At the ML-r2SCAN+rVV10 level, amorphous silicon hafnium oxynitride (Si0.79Hf0.21O0.348N1.101) (remark: a learned potential made the glass) shows a density of 4.55 g/cm³.
According to ML-r2SCAN+rVV10, amorphous aluminum silicon hafnium oxynitride (Al0.51Si0.3Hf0.19O0.819N0.618) (remark: a learned potential made the glass) has a density of 4.61 g/cm³.
According to ML-r2SCAN+rVV10, a-Hf0.41Y0.41Al0.18Ox (remark: a learned potential made the glass) has a density of 6.80 g/cm³.
According to ML-r2SCAN+rVV10, amorphous Ta59Si29Hf12 oxide (remark: a learned potential made the glass) has a density of 6.15 g/cm³.
At the ML-r2SCAN+rVV10 level, a-Bi0.65Ge0.25Ti0.1Ox (remark: a learned potential made the glass) shows a density of 7.31 g/cm³.
According to ML-DFT-r2SCAN, W0.57Zr0.24V0.19 metallic glass (remark: a learned potential made the glass) has a density of 13.20 g/cm³.
According to ML-r2SCAN+rVV10, amorphous Zr56B38Pb6 oxynitride with 28% N (remark: a learned potential made the glass) has a density of 4.82 g/cm³.
According to ML-r2SCAN+rVV10, a-Sn0.61Al0.31Ge0.08Ox (remark: a learned potential made the glass) has a density of 5.65 g/cm³.
According to ML-r2SCAN+rVV10, a-ScLaOx (Sc:La = 73:27) (remark: a learned potential made the glass) has a density of 4.71 g/cm³.
At the ML-r2SCAN+rVV10 level, a-Se0.46As0.35S0.19 (remark: a learned potential made the glass) shows a density of 4.00 g/cm³.
According to ML-DFT-r2SCAN, amorphous Fe81P13Ge6 (remark: a learned potential made the glass) has a density of 7.34 g/cm³.
According to ML-r2SCAN+rVV10, amorphous Pd70Al30 oxynitride with 21% N (remark: a learned potential made the glass) has a density of 5.40 g/cm³.